Estimates for ideal, clean interfaces

1. titanium dioxide (112) [I4_1/amd] covered by tetragonal InGaP2(112) [zincblende (110)]: ML-estimated r2SCAN+rVV10 work of separation per unit area 0.36 J m⁻²